Surrogate-model predictions

When rhombohedral AlF3 (10-11) covered by orthorhombic Pd2B (101) is calculated with surrogate r2SCAN+rVV10 (remark: this method failed a lab check: work of separation), the work per unit area to separate the interface into two free surfaces is 0.36 J m-2.